Surrogate-model predictions

formula, space group, system, method, result
alpha-Al2O3, R-3c, Ta on Al's site next to interstitial Be, ML-predicted HSE06, "association energy ((Ta(Al)-Be(i))⁺ from Ta(Al)⁺ + Be(i)⁰, > 0 is attractive) 1.71 eV"
w-aluminium nitride, -, defect pair of Be incorporated on the Al sublattice and Sn incorporated on the Al sublattice, ML-estimated HSE06, "association energy ((Be(Al)-Sn(Al))⁰ from Be(Al)⁻ + Sn(Al)⁺, > 0 is attractive) 0.7 eV"
α-quartz silicon(IV) oxide, P3221, defect pair of Se incorporated on the O sublattice and Zr incorporated on the Si sublattice, ML-HSE06, "association energy (neutral pair from neutral constituents, > 0 is attractive) 0.14 eV"
4H-carborundum, -, defect pair of Mg incorporated on the Si sublattice and interstitial Si, estimated HSE06, "association energy ((Mg(Si)-Si(i))²⁻ from Mg(Si)²⁻ + Si(i)⁰, > 0 is attractive) 1.14 eV"
Cu2O, Pn-3m, B on Cu's site next to a vacancy of O, ML-predicted HSE06, "association energy ((B(Cu)-V(O))⁰ from B(Cu)⁰ + V(O)⁰, > 0 is attractive) 0.13 eV"
beta-Si3N4, P63/m, O on N's site next to interstitial C, ML-estimated HSE06, "association energy ((O(N)-C(i))²⁺ from O(N)⁺ + C(i)⁺, > 0 is attractive) -0.65 eV"
c-diindium trioxide, -, defect pair of S incorporated on the O sublattice and Se incorporated on the O sublattice, surrogate HSE06, "association energy (neutral pair from neutral constituents, > 0 is attractive) 0.23 eV"
InGaZnO4, P2/m, "As on Ga's site next to La on In's site, an ordered alloy", estimated HSE06, "association energy ((As(Ga)-La(In))²⁺ from As(Ga)²⁺ + La(In)⁰, > 0 is attractive) 0.13 eV"
monoclinic HfO2, P21/c, In on Hf's site next to interstitial C, ML-estimated HSE06, "association energy ((In(Hf)-C(i))⁰ from In(Hf)⁻ + C(i)⁺, > 0 is attractive) 0.6 eV"
diamond (carbon), -, defect pair of a substitutional P dopant and an interstitial Li atom, ML-estimated HSE06, "association energy ((P(C)-Li(i))⁰ from P(C)⁰ + Li(i)⁰, > 0 is attractive) 2.61 eV"
CuAu-I ordered InGaAs2, P-4m2, "W on Ga's site next to a vacancy of As, an ordered alloy", ML-HSE06, "association energy ((W(Ga)-V(As))⁺ from W(Ga)⁺ + V(As)⁺ + e⁻, > 0 is attractive) 0.23 eV"
monoclinic gallium sesquioxide, -, defect pair of an interstitial Be atom and an interstitial Be atom, ML-predicted HSE06, "association energy ((Be(i)-Be(i))⁴⁺ from Be(i)²⁺ + Be(i)²⁺, > 0 is attractive) -1.09 eV"